Estimated by a model fitted to DFT

## zinc-blende ZnS (F-43m, no. 216), V(S)-mediated Se(S) diffusion, q = 0
estimated DFT (r2SCAN) results
migration barrier: 2.71 eV

## GaAs (F-43m), Ta migration by the interstitial mechanism, zinc-blende, charge +1
ML-DFT (r2SCAN) results
migration barrier: 1.5 eV

## SnO2 (P42/mnm), S migration by the vacancy mechanism, rutile, on O's site, paired with a vacancy of O, charge 0
ML-estimated DFT (r2SCAN) results
migration barrier: 3.05 eV

## wurtzite gallium(III) nitride (P6_3mc, no. 186), diffusion of interstitial ruthenium, q = 0
surrogate hybrid DFT (HSE06) results
migration barrier: 1.68 eV

## α-quartz silicon dioxide (P3_221, no. 154), V(O)-mediated C(O) diffusion, q = +2
estimated DFT (r2SCAN) results
migration barrier: 3.5 eV

## rutile germanium oxide (P4_2/mnm, no. 136), diffusion of interstitial carbon, q = +4
ML-estimated hybrid DFT (HSE06) results
migration barrier: 1.27 eV

## cuprite dicopper oxide (Pn-3m, no. 224), diffusion of interstitial niobium, q = +4
ML-estimated hybrid DFT (HSE06) results
migration barrier: 0.91 eV

## orthorhombic disilicon dinitride oxide (Cmc2_1, no. 36), diffusion of interstitial indium, q = +3
ML-DFT (r2SCAN) results
migration barrier: 0.98 eV